Rough figures, taken from calculations and perturbed at random

Within approximate r2SCAN, diffusing H interstitials in the +1 charge state in GeO2 (rutile) is found to have a diffusion barrier (along [0 0 1]) of 0.4 eV.
Within approximate r2SCAN, O interstitial, q = 0 in Ge [Fd-3m] (diamond-cubic) (remark: At the highest saddle the closed shell isn't the lowest electronic state) is found to have an energy barrier for diffusion (excluding formation) (in all three dimensions) of 2.16 eV.
The +2 state of interstitially diffusing Ca in zinc-blende AlAs was studied in approximate HSE06, where its rate-limiting migration barrier (in all three dimensions) equals 1.86 eV.
Within approximate r2SCAN, C substituting O and migrating via a O vacancy with charge -2 in BeO (wurtzite) (remark: At the highest saddle the closed shell isn't the lowest electronic state) is found to have a migration barrier (within the (0 0 1) plane) of 5.55 eV.
The Mg interstitial carrying total charge +2 in fluorite CaF2 was studied in approximate r2SCAN, where its long-range migration barrier (in all three dimensions) equals 2.22 eV.
Within approximate r2SCAN, interstitial B with charge +3 in SiO2 [P3221] (α-quartz) is found to have a migration barrier (along [0 0 1]) of 0.21 eV.